Approximate values from a learned model for known or invented materials (not simulated directly).

ML-r2SCAN predicts that K<sub>2</sub>PdW<sub>2</sub>N<sub>8</sub>O<sub>16</sub> (space group Pccm, #49) has a binding energy of the electron polaron of 240 meV.
ML-r2SCAN gives (H<sub>3</sub>O)LiSeO<sub>4</sub> (space group Pna2<sub>1</sub>, #33) a binding energy of the electron polaron of 264 meV.
ML-r2SCAN gives Ag<sub>3</sub>BiO<sub>3</sub> (space group R3c, #161) a binding energy of the electron polaron of 67 meV.
ML-r2SCAN gives LiAlSi (space group F-43m, #216) a binding energy of the electron polaron of 6 meV.
ML-r2SCAN predicts that ZnMnGa<sub>4</sub>S<sub>8</sub> (space group P-4, #81) has a binding energy of the electron polaron of 34 meV.
ML-r2SCAN predicts that KNiBrS6 (space group P312) has a binding energy of the electron polaron of 22 meV.
ML-r2SCAN gives BaCa(BO3)F (space group P-6) a binding energy of the electron polaron of 175 meV.
ML-r2SCAN gives NaMgP3O9 (space group P-6c2) a binding energy of the electron polaron of 185 meV.
ML-r2SCAN+rVV10 and r2SCAN predicts that Y<sub>4</sub>GaSbS<sub>9</sub> (space group Aea2, #41) has a binding energy of the electron polaron of 90 meV.
ML-r2SCAN+rVV10 and r2SCAN gives GaBiS<sub>3</sub> (space group P-42m, #111) a binding energy of the electron polaron of 33 meV.
ML-r2SCAN predicts that K<sub>3</sub>Y<sub>3</sub>(BO<sub>3</sub>)<sub>4</sub> (space group P6<sub>3</sub>mc, #186) has a binding energy of the electron polaron of 203 meV.
ML-r2SCAN+rVV10 and r2SCAN predicts that Sr3As4 (space group Fdd2) has a binding energy of the electron polaron of 15 meV.
ML-r2SCAN predicts that Na<sub>2</sub>ZnGeTe<sub>4</sub> (space group I-4, #82) has a binding energy of the electron polaron of 24 meV.
ML-r2SCAN+rVV10 and r2SCAN gives CsCd<sub>14</sub>Sn<sub>15</sub>As<sub>21</sub>P<sub>8</sub> (space group C2, #5) a binding energy of the electron polaron of 4 meV.
ML-r2SCAN gives LuBi<sub>3</sub>O<sub>6</sub> (space group R-3, #148) a binding energy of the electron polaron of 168 meV.
ML-r2SCAN predicts that AgLiIn<sub>2</sub>Zr<sub>2</sub>S<sub>8</sub> (space group Imm2, #44) has a binding energy of the electron polaron of 41 meV.